To the reader: each result here is what a machine-learned model estimates the named functional would give, not a calculation or measurement. Some random noise has been added.

For reference, the ML-estimated hybrid DFT (HSE06) binding energy of the complex (neutral defects, isolated defects minus complex) for interstitial Ru next to interstitial Ta in wurtzite ZnO (P63mc) is 2.27 eV.
The neutral binding energy (referenced to the two isolated neutral defects, positive if pairing is favoured) obtained with ML-estimated hybrid DFT (HSE06) for a single O atom replacing Se immediately neighbouring Te at a site normally held by Se in 1L MoSe2 is 0.9 eV.
With exchange and correlation described by ML-estimated hybrid DFT (HSE06), the binding energy (positive if they attract) (between neutral defects) for the Clᵢ-V_Si associate in disilicon dinitride oxide (Cmc2₁) is 5.4 eV.
What does ML-estimated hybrid DFT (HSE06) give for the pair binding energy (positive if bound) for neutral pair from neutral constituents of the Sb_{Ga}–Re_{Ga} pair in beta-gallium(III) oxide? about -0.62 eV.
At the ML-estimated hybrid DFT (HSE06) level, the pair binding energy (energy of the isolated neutral defects minus that of the neutral pair) for a complex of the Ag adatom and As at a site normally held by S at nearest-neighbour separation in 1L WS2 is about 2.33 eV.
Density functional theory with ML-estimated hybrid DFT (HSE06) puts the E_b (neutral pair from neutral constituents, energy cost of separating the pair) for Nb on Zr's site next to S on O's site in monoclinic ZrO2 (P21/c) at about -0.3 eV.
For a lithium–zinc defect pair (Li_i–Zn_Si) in zincblende SiC, the ML-estimated hybrid DFT (HSE06) E_bind for neutral defects (positive means attraction) is 2.83 eV.
If ML-estimated hybrid DFT (HSE06) is used for In_{La}-Oᵢ in rhombohedral LaAlO₃, the resulting binding energy for neutral pair from neutral constituents (> 0 is attractive) is 1.1 eV.
For a vacancy of Al next to Be on Al's site in α-Al2O3 (R-3c), the complex binding energy for neutral defects (energy cost of separating the pair) at the ML-estimated hybrid DFT (HSE06) level of theory is -1.2 eV.
ML-estimated hybrid DFT (HSE06) puts the E_bind for neutral defects (positive if bound) for Ba on Sn's site next to Ti on Sn's site in alpha-SnO (P4/nmm) at 0.4 eV.
If you need the binding energy (positive if they attract) (between neutral defects) for Mn on Ce's site next to interstitial Au in fluorite CeO2, ML-estimated hybrid DFT (HSE06) gives about 2.74 eV.
For a tungsten–palladium defect pair (W_B–Pdᵢ) in c-BN, ML-estimated hybrid DFT (HSE06) gives the E_bind for neutral defects (positive = bound) as 2.0 eV.
The table lists the ML-estimated hybrid DFT (HSE06) pairing energy for neutral pair from neutral constituents (> 0 is attractive) for a complex of Au on the Sn site and P on the Sn site in α-tin monoxide as about 0.9 eV.
In the case of Ca on Ge's site next to interstitial Ag in rutile GeO2 (P42/mnm), the binding energy (positive if they attract) (between neutral defects) from ML-estimated hybrid DFT (HSE06) is 4.21 eV.
As for Re_Si-Y_Si in zinc blende SiC, the pair binding energy (positive = bound) for neutral pair from neutral constituents with ML-estimated hybrid DFT (HSE06) comes out at 1.0 eV.
In this work, the binding energy of the complex (neutral pair from neutral constituents, isolated defects minus complex) for a Mn–Se defect pair (Mn_Si–Se_C) in 3C-SiC (F-43m) at the ML-estimated hybrid DFT (HSE06) level is 3.07 eV.
